# Estimates from a network trained on simulations

When bilayer NiTe is calculated with ML-r2SCAN+rVV10 (remark: this method failed a lab check), the work of separation is 0.607 J/m².

When NiAlCrO$_4$ [#91] is calculated with ML-r2SCAN, the static permittivity is 9.0.

When the HfN(001)/Y(0001) interface is calculated with ML-r2SCAN+rVV10 (remark: this method failed a lab check), the work of separation is 2.45 J/m².

We ran ML-HSE06+SOC on the MgSe/InP interface on InP(001) (remark: this method failed a lab check) and found that its hole barrier from the first layer into the second is -1.34 eV.

We ran ML-r2SCAN on an AgHg$_2$VO$_4$(110) slab [#55] and found that its surface energy is 0.34 J/m².

We ran ML-r2SCAN on the (221) surface of TiNb3Cr8 [P-43m] and found that its surface energy is 3.25 J/m².

When C$_{32}$H$_{30}$Fe$_2$N$_4$O$_2$ [#2] is calculated with ML-HSE06 (remark: without LO-TO splitting), the top optical phonon is 3218 cm⁻¹.

We ran an ML model of the study of a defect (r2SCAN, against HSE06's band edges) on interstitial H in YSc3O6 [P21/m] (remark: further charges may be stable) and found that its defect's formation energy in mid-gap, under the growth that favours it is 0.54 eV.